A fitted model's guesses for real and hypothetical materials.

Task: estimate the ML-r2SCAN meta-GGA result for tetragonal Au6GeMg in I4/mcm.
Answer: elastic constant C66 18.5 GPa

Q: What does ML-r2SCAN meta-GGA give for orthorhombic Mg2NNi2Pd in Amm2?
A: The hyperbolic bandwidth is 0.000 eV.

Task: estimate the ML-r2SCAN meta-GGA result for orthorhombic Ga12Hf2VZn2Zr in Pccm.
Answer: ρ × λ (best axis) 17.6 ×10⁻¹⁶ Ω m²

Task: estimate the ML-r²SCAN+rVV10 with HSE06 band edges result for a film of titanium carbide (100) [Fm-3m] on yttrium platinum antimonide (110) [F-43m] (remark: this method failed a lab check).
Answer: p-type Schottky barrier height -0.11 eV

Q: What does ML-r²SCAN+U give for monoclinic Mn2O12Se4Sr in P2/m?
A: The largest local spin moment inside an integration sphere is 3.71 μB.

Task: estimate the ML-r²SCAN+U result for orthorhombic BiMg2MnO6 in Cmcm.
Answer: E(VB) − E(VB−1) in the spin channel of the valence-band maximum 0.008 eV

Task: estimate the ML-r2SCAN meta-GGA result for tetragonal Ag5ReSn in P4/mmm.
Answer: CIELAB lightness L* 82.4

Q: What does ML-r2SCAN meta-GGA give for hexagonal Ga3MnNi3 in P63/m?
A: The cell volume per atom is 12.5 Å³/atom.

Q: What does ML-r2SCAN meta-GGA give for rhombohedral ordered LaMg0.5Zn1.5 in R-3m?
A: The absorptance averaged over the solar spectrum in the opaque limit is 31.4 %.

Q: What does ML-r2SCAN meta-GGA give for monoclinic In8Ni7 in P2/m?
A: The spin-orbit-corrected formation energy per atom is -0.15 eV per atom.

Task: estimate the ML-r²SCAN shifted to the HSE06 gap result for tetragonal Mg2S4SeZn3 in I-4m2.
Answer: Abbe value 20.3

Task: estimate the ML-r2SCAN meta-GGA result for orthorhombic N3PaZn2 in Immm.
Answer: density 9.01 g/cc